Estimated by a model fitted to DFT

wurtzite GaN, Ga-site C complexed with Ga-site Sr (CGa–SrGa); ML-hybrid DFT (HSE06); E$_{bind}$ (> 0 is attractive) for neutral defects 3.91 eV
c-In$_{2}$O$_{3}$, In-site Al complexed with a Cl interstitial (Al$_{\mathrm{In}}$–Cl$_{\mathrm{i}}$); ML-estimated hybrid DFT (HSE06); E$_{bind}$ (> 0 is attractive) for (Al$_{\mathrm{In}}$-Cl$_{\mathrm{i}}$) (q = +1) formed from Al$_{\mathrm{In}}$ (q = 0) + Cl$_{\mathrm{i}}$ (q = +1) 0.48 eV
CaF$_{2}$ (Fm$\bar{3}$m, No. 225), Ca-site In complexed with a Li interstitial (In$_{\mathrm{Ca}}$–Li$_{\mathrm{i}}$); ML-estimated hybrid DFT (HSE06); E$_{bind}$ (> 0 is attractive) for (In$_{\mathrm{Ca}}$-Li$_{\mathrm{i}}$) (q = +2) formed from In$_{\mathrm{Ca}}$ (q = +1) + Li$_{\mathrm{i}}$ (q = +1) -0.31 eV
monoclinic HfO2 (P21/c), P on Hf's site next to S on O's site; ML-hybrid DFT (HSE06); E$_{bind}$ (> 0 is attractive) for (P$_{\mathrm{Hf}}$-S$_{\mathrm{O}}$) (q = +1) formed from P$_{\mathrm{Hf}}$ (q = +1) + S$_{\mathrm{O}}$ (q = 0) 1.78 eV
zinc-blende SiGe (F-43m), vacancy of Si next to interstitial Na, an ordered alloy; ML-estimated hybrid DFT (HSE06); E$_{bind}$ (> 0 is attractive) for Fermi level in the middle of the gap 0.92 eV
rhombohedral perovskite LaAlO$_{3}$, Al-site Ba complexed with a Cr interstitial (Ba$_{\mathrm{Al}}$–Cr$_{\mathrm{i}}$); surrogate hybrid DFT (HSE06); E$_{bind}$ (> 0 is attractive) for (Ba$_{\mathrm{Al}}$-Cr$_{\mathrm{i}}$) (q = +2) formed from Ba$_{\mathrm{Al}}$ (q = -1) + Cr$_{\mathrm{i}}$ (q = +3) 1.04 eV
zinc-blende GaAs (F$\bar{4}$3m, No. 216), Ga-site W complexed with a Be interstitial (W$_{\mathrm{Ga}}$–Be$_{\mathrm{i}}$); surrogate hybrid DFT (HSE06); E$_{bind}$ (> 0 is attractive) for neutral defects 0.98 eV
ceria (CeO2) (Fm-3m), Al on Ce's site next to Ta on Ce's site; ML-estimated hybrid DFT (HSE06); E$_{bind}$ (> 0 is attractive) for (Al$_{\mathrm{Ce}}$-Ta$_{\mathrm{Ce}}$) (q = +3) formed from Al$_{\mathrm{Ce}}$ (q = +2) + Ta$_{\mathrm{Ce}}$ (q = +1) 0.32 eV
tetragonal SrTiO$_{3}$ (I4/mcm, No. 140), Ti-site Fe complexed with a Sr-site vacancy (FeTi–VSr); ML-predicted hybrid DFT (HSE06); E$_{bind}$ (> 0 is attractive) for Fermi level at the host's own trapped hole's level 0.46 eV
monoclinic ZrO2 (P21/c), Sc on Zr's site next to W on Zr's site; surrogate hybrid DFT (HSE06); E$_{bind}$ (> 0 is attractive) for (Sc$_{\mathrm{Zr}}$-W$_{\mathrm{Zr}}$) (q = 0) formed from Sc$_{\mathrm{Zr}}$ (q = -1) + W$_{\mathrm{Zr}}$ (q = +1) 0.31 eV
Si-I, Co interstitial complexed with a Co interstitial (Co$_{\mathrm{i}}$–Co$_{\mathrm{i}}$); estimated hybrid DFT (HSE06); E$_{bind}$ (> 0 is attractive) for neutral defects 0.52 eV
4H-SiC, C-site B complexed with a Ni interstitial (B$_{\mathrm{C}}$–Ni$_{\mathrm{i}}$); ML-predicted hybrid DFT (HSE06); E$_{bind}$ (> 0 is attractive) for (B$_{\mathrm{C}}$-Ni$_{\mathrm{i}}$) (q = 0) formed from B$_{\mathrm{C}}$ (q = -1) + Ni$_{\mathrm{i}}$ (q = +1) 1.26 eV
β-Ga$_{2}$O$_{3}$ (C2/m, No. 12), Ga self-interstitial complexed with a Mn interstitial (Ga$_{\mathrm{i}}$–Mn$_{\mathrm{i}}$); ML-estimated hybrid DFT (HSE06); E$_{bind}$ (> 0 is attractive) for (Ga$_{\mathrm{i}}$-Mn$_{\mathrm{i}}$) (q = +4) formed from Ga$_{\mathrm{i}}$ (q = +3) + Mn$_{\mathrm{i}}$ (q = +1) -0.68 eV
low quartz (SiO$_{2}$), Si-site Cd complexed with an O-site vacancy (CdSi–VO); ML-predicted hybrid DFT (HSE06); E$_{bind}$ (> 0 is attractive) for (Cd$_{\mathrm{Si}}$-V$_{\mathrm{O}}$) (q = +2) formed from Cd$_{\mathrm{Si}}$ (q = 0) + V$_{\mathrm{O}}$ (q = +2) 2.92 eV
InGaZnO4 (P2/m), B on Zn's site next to Zr on Ga's site, an ordered alloy; estimated hybrid DFT (HSE06); E$_{bind}$ (> 0 is attractive) for neutral defects -0.05 eV
anatase TiO$_{2}$, Ti-site Ta complexed with a Li interstitial (Ta$_{\mathrm{Ti}}$–Li$_{\mathrm{i}}$); ML-predicted hybrid DFT (HSE06); E$_{bind}$ (> 0 is attractive) for (Ta$_{\mathrm{Ti}}$-Li$_{\mathrm{i}}$) (q = +2) formed from Ta$_{\mathrm{Ti}}$ (q = +1) + Li$_{\mathrm{i}}$ (q = +1) -0.14 eV
C (Fd$\bar{3}$m, No. 227), Co interstitial complexed with a vanadium interstitial; ML-predicted hybrid DFT (HSE06); E$_{bind}$ (> 0 is attractive) for Fermi level in the middle of the gap 0.75 eV
wurtzite AlN, N-on-Al antisite defect complexed with the N self-interstitial (N$_{\mathrm{Al}}$–N$_{\mathrm{i}}$); surrogate hybrid DFT (HSE06); E$_{bind}$ (> 0 is attractive) for (N$_{\mathrm{Al}}$-N$_{\mathrm{i}}$) (q = +2) formed from N$_{\mathrm{Al}}$ (q = +1) + N$_{\mathrm{i}}$ (q = +1) 2.3 eV
θ-Al$_{2}$O$_{3}$, Al-site Ga complexed with a Fe interstitial (Ga$_{\mathrm{Al}}$–Fe$_{\mathrm{i}}$); ML-estimated hybrid DFT (HSE06); E$_{bind}$ (> 0 is attractive) for neutral defects 0.17 eV
sinoite (Si$_{2}$N$_{2}$O), O-on-N antisite defect complexed with the N self-interstitial (O$_{\mathrm{N}}$–N$_{\mathrm{i}}$); ML-estimated hybrid DFT (HSE06); E$_{bind}$ (> 0 is attractive) for Fermi level at the conduction band minimum 0.12 eV
rutile SnO$_{2}$, O-site S complexed with Sn-site Sc (SO–ScSn); ML-hybrid DFT (HSE06); E$_{bind}$ (> 0 is attractive) for neutral defects 1.02 eV
zinc-blende InP (F$\bar{4}$3m, No. 216), In-site Mg complexed with In-site Sb (MgIn–SbIn); ML-estimated hybrid DFT (HSE06); E$_{bind}$ (> 0 is attractive) for Fermi level in the middle of the gap 0.58 eV
2H-WSe$_{2}$, W-site K complexed with W-site Ta (KW–TaW); ML-hybrid DFT (HSE06); E$_{bind}$ (> 0 is attractive) for Fermi level in the middle of the gap 0.09 eV
diamond-cubic Ge (Fd-3m), Sb on Ge's site next to interstitial Na; estimated hybrid DFT (HSE06); E$_{bind}$ (> 0 is attractive) for (Sb$_{\mathrm{Ge}}$-Na$_{\mathrm{i}}$) (q = 0) formed from Sb$_{\mathrm{Ge}}$ (q = +1) + Na$_{\mathrm{i}}$ (q = +1) + 2 e⁻ -0.03 eV
HfZrO4 (Pc), Al on Hf's site next to Mn on Zr's site, an ordered alloy; estimated hybrid DFT (HSE06); E$_{bind}$ (> 0 is attractive) for neutral defects 0.61 eV
tetragonal SnO, Sn-site In complexed with Sn-site Li (InSn–LiSn); ML-predicted hybrid DFT (HSE06); E$_{bind}$ (> 0 is attractive) for (In$_{\mathrm{Sn}}$-Li$_{\mathrm{Sn}}$) (q = -1) formed from In$_{\mathrm{Sn}}$ (q = -1) + Li$_{\mathrm{Sn}}$ (q = -1) + h⁺ 0.04 eV